Estimates for ideal, clean interfaces

Compound; Functional; Remark; Work of separation [J/m²]
Ba3SnO(100) grown on YCrO3(001); estimated r2SCAN+rVV10; this method failed a lab check: work of separation; 1.5
Pt2Si(112) grown on ScCl3(0001); estimated r2SCAN+rVV10; this method failed a lab check: work of separation; 0.3
Sr2NBr(10-14) grown on AgGaTe2(110); estimated r2SCAN+rVV10; -; 0.7
CaMoO4(001) (scheelite type) covered by Zr(0001); estimated r2SCAN+rVV10; this method failed a lab check: a work of adhesion's change between two substrates; 2.8
BaAg5(10-10) grown on CoSi(100); estimated r2SCAN+rVV10; -; 1.9
CuPd(110) on GaN(11−20) (wurtzite structure); estimated r2SCAN+rVV10; this method failed its lab check; 2
Pnnm PtO2(110) on F-43m YNiBi(100); estimated r2SCAN+rVV10; -; 3.5
Ni3B(010) grown on Pt(110); estimated r2SCAN+rVV10; -; 4.5